Values estimated by a neural network for possibly hypothetical materials (not first-principles results).

With ML-r2SCAN+rVV10, we obtain for Si4H11NO4 (Pca21, no. 29) a formation energy per atom of -0.93 eV per atom.